Estimates for ideal, clean interfaces

Q: What does ML-predicted r2SCAN+rVV10 give for YAg(110) (Pm-3m)/HoS(100) (Fm-3m)?
A: The work of separation is 1.41 J/m².

Task: estimate the ML-predicted r2SCAN+rVV10 result for C2/m Hf2Te(100) on I-42m Cu2HgGeS4(110) (remark: this method failed a lab check: work of separation).
Answer: work of separation 1.45 J/m²

Task: estimate the ML-predicted r2SCAN+rVV10 result for P63/mmc Ti3SiC2(0001) on Pm-3m NdCd(111).
Answer: work of separation 3.29 J/m²

Task: estimate the ML-predicted r2SCAN+rVV10 result for Sr(0001) (P6₃/mmc)/MgCl₂(0001) (P-3m1) (remark: this method failed a lab check: work of separation).
Answer: work of separation 0.24 J/m²

Task: estimate the ML-predicted r2SCAN+rVV10 result for Y₃Ge₅(001) (Fdd2)/RbGeI₃(110) (Pm-3m) (remark: this method failed a lab check: work of separation).
Answer: work of separation 0.42 J/m²

Task: estimate the ML-predicted r2SCAN+rVV10 result for Y₃TaO₇(010) (C222₁)/CaO₂(001) (I4/mmm).
Answer: work of separation 0.96 J/m²

Q: What does ML-predicted r2SCAN+rVV10 give for Mo₃Si(110) (Pm-3n)/FeNi₃(110) (Pm-3m)?
A: The work of separation is 5.13 J/m².

Q: What does ML-predicted r2SCAN+rVV10 give for Ta₃B₂(100) (P4/mbm)/ZrN(100) (Fm-3m)?
A: The work of separation is 3.89 J/m².

Task: estimate the ML-predicted r2SCAN+rVV10 result for Rh(100) (Fm-3m)/Pd₄Se(110) (P-42₁c).
Answer: work of separation 3.82 J/m²

Q: What does ML-predicted r2SCAN+rVV10 give for Rh(100) (Fm-3m)/TbNiSb(110) (F-43m) (remark: this method failed a lab check: work of separation)?
A: The work of separation is 3.63 J/m².

Q: What does ML-predicted r2SCAN+rVV10 give for Pt(110) (Fm-3m)/ZrB₂(0001) (P6/mmm)?
A: The work of separation is 6.26 J/m².

Task: estimate the ML-predicted r2SCAN+rVV10 result for HoHg(110) (Pm-3m)/HfB₁₂(110) (Fm-3m).
Answer: work of separation 3.52 J/m²

Q: What does ML-predicted r2SCAN+rVV10 give for Pt(001) on W2C(111) (ζ-Fe2N structure) (remark: this method has passed no lab check, and failed one on pairs that react)?
A: The work of separation is 4.53 J/m².

Q: What does ML-predicted r2SCAN+rVV10 give for NbGa₃(101) (I4/mmm)/Cu₃Au(100) (Pm-3m)?
A: The work of separation is 3.16 J/m².

Task: estimate the ML-predicted r2SCAN+rVV10 result for Ti(0001) (P6₃/mmc)/Ru₅Si₃(010) (Pbam).
Answer: work of separation 5.47 J/m²

Q: What does ML-predicted r2SCAN+rVV10 give for ZrO₂(001) (P4₂/nmc)/NaN₃(01-12) (R-3m)?
A: The work of separation is 0.7 J/m².

Q: What does ML-predicted r2SCAN+rVV10 give for LaRu₂(100) (Fd-3m)/FePt(100) (P4/mmm)?
A: The work of separation is 3.86 J/m².

Task: estimate the ML-predicted r2SCAN+rVV10 result for I4/mcm CuAl2(101) on Fm-3m ScAs(100).
Answer: work of separation 1.28 J/m²

Q: What does ML-predicted r2SCAN+rVV10 give for Ni(001) on a ZnAl₂O₄(001) substrate (remark: this method failed a lab check: a work of adhesion's change between two substrates)?
A: The work of separation is 1.57 J/m².

Q: What does ML-predicted r2SCAN+rVV10 give for CuBr(100) (F-43m)/ThOTe(001) (P4/nmm)?
A: The work of separation is 0.54 J/m².

Task: estimate the ML-predicted r2SCAN+rVV10 result for ScGe(111) (Cmcm)/BaS₃(100) (P-42₁m) (remark: this method failed a lab check: work of separation).
Answer: work of separation 1.57 J/m²

Task: estimate the ML-predicted r2SCAN+rVV10 result for IrO₂(101) (P4₂/mnm)/Co₂FeAl(111) (Fm-3m).
Answer: work of separation 3.65 J/m²

Q: What does ML-predicted r2SCAN+rVV10 give for NbP(001) (I4₁md)/Ti₂O₃(01-12) (R-3c)?
A: The work of separation is 2.7 J/m².

Task: estimate the ML-predicted r2SCAN+rVV10 result for ScRh₃(110) (Pm-3m)/IrSi(010) (Pnma).
Answer: work of separation 4.31 J/m²